Approximate values: calculated results with some random noise added.

The approximate DFT-HSE06 data give the (0/1-) charge transition level below the CBM for Al on Si's site next to Y on Zr's site in ZrSiO4 (I41/amd) as about 6.39 eV.
Estimated (0/1-) charge transition level below the CBM for the silicon–vacancy complex (Si_Hf–V_O) in HfZrO4 (hafnium zirconate) (Pc, compositionally ordered alloy) (approximate DFT-HSE06): about 0.5 eV.
We consider an oxygen divacancy (V_O–V_O) in monoclinic hafnium(IV) oxide (P21/c), for which the approximate DFT-HSE06 (0/1-) charge transition level below the CBM is 0.9 eV.
The (5+/3+) charge transition level below the CBM that approximate DFT-HSE06 assigns to the carbon–hydrogen complex (C_O–H_i) in monoclinic gallium sesquioxide (remark: C_O–H_i(+5) may not be converged; the host may rearrange around C_O–H_i(+5)) is about 2.7 eV.
For reference, the approximate DFT-HSE06 (1+/0) charge transition level below the CBM for a boron–nitrogen divacancy (V_B–V_N) in hexagonal boron nitride (remark: the host may rearrange around v_B–v_N(+1)) is about 5.5 eV.
Evaluating the (1+/0) charge transition level below the CBM for a substitutional chlorine impurity at the sulfur site (Cl_S) in tungstenite (tungsten(IV) sulfide) (P63/mmc) with approximate DFT-HSE06 gives about 1.13 eV.
For the carbon–silicon complex (C_O–Si_Zr) in baddeleyite (zirconium(IV) oxide) (remark: the host may rearrange around C_O–Si_Zr(+6); C_O–Si_Zr(+6) may not be converged), the (6+/4+) charge transition level below the CBM expected from approximate DFT-HSE06 is 3.4 eV.
Estimated (0/1-) charge transition level below the CBM for the selenium–titanium complex (Se_S–Ti_Mo) in 2H-moly disulfide (approximate DFT-HSE06): 0.68 eV.
Our approximate DFT-HSE06 estimate of the (1+/0) charge transition level below the CBM for La on Zr's site next to interstitial H in monoclinic ZrO2 (P21/c) is 4.65 eV.
Approximate DFT-HSE06 (3-/4-) charge transition level below the CBM for the calcium–germanium complex (Ca_Al–Ge_Al) in alpha-aluminum(III) oxide (R-3c) (remark: some electrons of Ca_Al–Ge_Al(-3) may be the host's own; some electrons of Ca_Al–Ge_Al(-4) may be the host's own): -0.47 eV.
The approximate DFT-HSE06 data give the (2+/1+) charge transition level below the CBM for Ca on Al's site next to Zn on Al's site in α-Al2O3 (R-3c) (remark: the host may rearrange around Ca_Al–Zn_Al(+2); the host may rearrange around Ca_Al–Zn_Al(+1)) as about 8.18 eV.
We consider the gallium self-interstitial (Ga_i) in GaN (gallium mononitride), for which the approximate DFT-HSE06 (3+/2+) charge transition level below the CBM is about 0.89 eV.
Q: What is the approximate DFT-HSE06 (1+/1-) charge transition level below the CBM for the arsenic–vacancy complex (As_Ge–V_O) in rutile germanium(IV) oxide (P42/mnm)? A: about -0.1 eV.
The entry for Zr on Hf's site next to a vacancy of Hf in HfO2 (Pca21) (remark: Zr_Hf–v_Hf(-4) may not be converged; Zr_Hf–v_Hf can rearrange into a lower defect) records the approximate DFT-HSE06 (2-/4-) charge transition level below the CBM as about 3.61 eV.
